Machine-learning estimates, not calculations

formula, space group, case, theory, result
Ga2O3, -, "Te_O with a neighbouring V_O with charge +2, β-phase", estimated r2SCAN, migration barrier 2.74 eV
boron arsenide (BAs), F-43m, "interstitial vanadium diffusion, zinc-blende, q = +3", ML-DFT (r2SCAN), migration barrier 2.29 eV
Al2O3, -, "Pd interstitial [+1], θ-phase", ML-predicted HSE06, long-range migration barrier 0.36 eV
GeO2, P42/mnm, "+2 state of Te_O–V_O pair, rutile", estimated r2SCAN, migration barrier 3.05 eV
ZnTe, F-43m, "diffusing Fe interstitials [+1], zinc-blende", surrogate HSE06, migration barrier 0.41 eV
GaN, P63mc, "Fe_int with charge +3, wurtzite", ML-predicted r2SCAN, kinetic barrier to long-range diffusion 1.51 eV
SiGe, -, "La in interstitial configuration, q = +1, ordered zinc-blende", ML-predicted r2SCAN, migration energy 1.68 eV
rhombohedral YOF, -, Cr(i)(+3), ML-HSE06, hopping barrier for long-range diffusion 2.18 eV
Y2O3, Ia-3, "titanium migration by the interstitial mechanism, bixbyite, charge +3", ML-predicted r2SCAN, migration energy 1.96 eV
"crystalline InGaZnO4, with Ga and Zn ordered in rows", -, +4 state of interstitially diffusing Ta, ML-HSE06, long-range migration barrier 1.5 eV
ZnSe, F-43m, "Br_Se bound to a nearest-neighbour Se vacancy in the +3 charge state, zinc-blende", surrogate HSE06, activation energy for migration 1.49 eV
C, Fd-3m, "Ga_i, q = -1, diamond-cubic", estimated HSE06, migration enthalpy 4.22 eV
zinc-blende CdTe, -, Ti_i with charge +1, ML-estimated r2SCAN, migration enthalpy 1.06 eV
ZnS, F-43m, "Sn_i carrying total charge +4, zinc-blende", ML-predicted r2SCAN, migration barrier 1.74 eV
tetragonal ZrO2, -, interstitial Ge atom carrying total charge +4, ML-predicted r2SCAN, migration enthalpy 2.44 eV
BeO, -, "O-site P with an adjacent O vacancy in the -1 charge state, wurtzite", ML-predicted r2SCAN, migration barrier 5.05 eV
ZrSiO4, I41/amd, "N(O) diffusing via V(O), q = 0, zircon-type", ML-predicted HSE06, kinetic barrier to long-range diffusion 3.33 eV
TaN, P-6m2, "vacancy-mediated potassium diffusion, WC-type, on Ta's site, paired with a vacancy of Ta", ML-r2SCAN, kinetic barrier to long-range diffusion 4.23 eV
GaSb, F-43m, "Au atom at an interstitial site [+1], zinc-blende", estimated r2SCAN, kinetic barrier to long-range diffusion 0.32 eV
Sc2O3, -, "W atom at an interstitial site, q = 0, bixbyite", ML-predicted HSE06, hopping barrier for long-range diffusion 2.14 eV
HfO2, P21/c, "Se in interstitial configuration in the 0 charge state, monoclinic", ML-r2SCAN, migration barrier 1.99 eV
Si, Fd-3m, "Be_Si–V_Si pair carrying total charge +2, diamond-cubic", surrogate HSE06, migration barrier 1.54 eV
SiC, P63mc, "Ti on interstitial sites in the +4 charge state, 4H", ML-estimated r2SCAN, rate-limiting migration barrier 2.33 eV
Si3N4, P63/m, "C migration by the vacancy mechanism, β-phase, on N's site, paired with a vacancy of N, charge +2", estimated r2SCAN, kinetic barrier to long-range diffusion 4.07 eV